These calculated values have been blurred a little, so none is exact

| Compound | Case | Functional | Remark | E(0/-2) − E_VBM [eV] |
|---|---|---|---|---|
| monoclinic HfO2 | Ba at a site normally held by Hf and the Si_Hf substitutional defect on neighbouring sites | approximate HSE06 | the host may rearrange around Ba_Hf–Si_Hf(0) | 1.96 |